Predictions of a model fitted to DFT for real and hypothetical materials (not simulated directly):

When CsTi$_{3}$Bi$_{12}$Pb$_{2}$Au$_{3}$ (Pmm2, #25) is calculated with ML-r2SCAN+rVV10, the predicted band gap is 0.00 eV. We ran ML-r2SCAN on Ca2Al3In6Ni6Ag (P6/mmm) and found that its phonon-limited resistivity at 300 K is 14.1 μΩ cm. We ran ML-r2SCAN+rVV10 on Mg$_{6}$Be$_{2}$Te$_{2}$Se$_{5}$S (Imm2, #44) and found that its mean lattice thermal conductivity with one isotope of each element at 300 K by the Boltzmann equation in r2SCAN is 12.0 W/(m K). We ran ML-r2SCAN on the (010) facet of CrNiB$_{3}$ (Cmcm, #63) and found that its surface energy is 2.07 J/m2. When the (101) surface of Mg2Pd3Au4 (C2/m) is calculated with ML-r2SCAN, the surface energy is 1.19 J/m2. When Ga$_{2}$O$_{2}$(CO$_{3}$) (C2/m, #12) is calculated with ML-r2SCAN+rVV10, the predicted band gap is 3.74 eV. When the (010) surface of La4Sb2PN2 (C2/m) is calculated with ML-r2SCAN, the adsorption energy of H by r2SCAN is -0.63 eV. When a CuPd (110)/Ta$_{2}$C (01$\bar{1}$1) stack is calculated with ML-r2SCAN+rVV10 (remark: this method failed a lab check), the work of separation is 3.81 J/m². We ran ML-r2SCAN on RbBaFe$_{3}$O$_{6}$ (C222$_{1}$, #20) (temperature: 300) and found that its mean lattice thermal conductivity with one isotope of each element at 300 K by the Boltzmann equation in r2SCAN is 1.36 W/(m K). We ran ML-r2SCAN+rVV10 on 1L MoSe$_{2}$ on a 1T-TaS$_{2}$ electrode and found that its unrelaxed work of separation is 0.34 J/m². When HfTi3Nb2 (C2/m) is calculated with ML-r2SCAN, the formation energy is 0.08 eV/atom. We ran ML-BEEF-vdW on Hf2TiNiIr2Al3 (Amm2) and found that its predicted band gap is 0.00 eV. We ran ML-r2SCAN on RaAgSeF (P4/nmm) and found that its mean linear thermal expansion at 300 K is 21.2 ppm/K. We ran ML-r2SCAN on the neutral point defect V$_{\mathrm{O}}$ in KBa$_{3}$Ti$_{4}$O$_{12}$ (Im$\bar{3}$m, #229) (O-rich regime) and found that its formation energy is -0.23 eV. When amorphous Ta$_{0.64}$Sr$_{0.36}$O$_{1.96}$ is calculated with ML-r2SCAN (remark: a learned potential made the glass), the static dielectric constant is 15.2. We ran ML-r2SCAN with hybrid band edges on the interface between a-Zr$_{0.7}$Ti$_{0.3}$O$_{2}$ and 1L WS$_{2}$ (remark: a learned potential made the glass; this method failed a lab check) and found that its electron barrier is 0.87 eV. When an Ir contact on 3C-SiC (001) is calculated with ML-r2SCAN with HSE06 band edges (remark: this method failed a lab check), the electron barrier is 0.85 eV. We ran ML-r2SCAN+U on the (001) face of HfTc3O8 (Cm, #8) (from the bulk band edges) and found that its ionization energy is 6.03 eV. We ran ML-r2SCAN on double perovskite Ba$_{2}$CaOsO$_{6}$ and found that its mean linear thermal expansion at 300 K is 9.9 ppm/K. When the point defect V$_{\mathrm{O}}$ in magnesium metaborate (MgB$_{2}$O$_{4}$) (Pmmn, #59) is calculated with ML-HSE06 (remark: further charges may be stable), the transition level above valence band (+1/0) is 3.67 eV. We ran ML-r2SCAN+rVV10 with HSE06 band edges on P42/nmc HgI2(001) on Pmn21 Cu3PSe4(010) and found that its valence offset (film less substrate) is -1.00 eV. We ran ML-r2SCAN on Nd3ScO6 (Cmc21) and found that its mean lattice thermal conductivity with one isotope of each element at 300 K by the Boltzmann equation in r2SCAN is 4.1 W/(m K). We ran an ML model of a dielectric-dependent hybrid with spin–orbit coupling on AgNbO3/BiAl0.25Sc0.75O3 on SmScO3(001) (remark: this method failed a lab check) and found that its electron barrier from the first layer into the second is 1.11 eV. When the (100) facet of Na$_{2}$Ga$_{4}$PVN$_{8}$ (P2$_{1}$3, #198) is calculated with ML-r2SCAN, the surface energy is 1.44 J/m2. When Ti$_{3}$Cu$_{2}$Zn$_{9}$ (Immm, #71) is calculated with ML-r2SCAN, the plasma frequency is 3.07 eV. When the neutral point defect Vac$_{\mathrm{S}}$ in V$_{3}$S$_{5}$ (P1, #1) (S-rich regime) is calculated with ML-r2SCAN, the formation energy is 2.11 eV. We ran ML-r2SCAN on YCu$_{8}$Ag$_{3}$ (R3m, #160) and found that its predicted band gap is 0.00 eV. We ran ML-r2SCAN on CsInSnSbP$_{3}$ (P2$_{1}$/m, #11) (remark: without LO-TO splitting) and found that its highest zone-center phonon frequency is 338 cm-1. When LiCu$_{2}$Ag$_{9}$S$_{6}$ (Pm$\bar{3}$m, #221) is calculated with ML-r2SCAN, the bulk modulus is 66 GPa. When a C15 NdMg$_{2}$ (111)/rhombohedral Al$_{2}$O$_{3}$ (0001) junction is calculated with ML-r2SCAN+rVV10 (remark: this method failed a lab check), the work of separation is 1.96 J/m². We ran ML-r2SCAN on Li$_{2}$MgTiO$_{4}$ (P2/m, #10) and found that its bulk modulus is 126 GPa. We ran ML-r2SCAN+rVV10 with HSE06 band edges on a scheelite-type ZrGeO$_{4}$ (001)/tetragonal HgCdTe$_{2}$ (001) [zincblende (100)] stack and found that its valence offset (film less substrate) is -3.76 eV.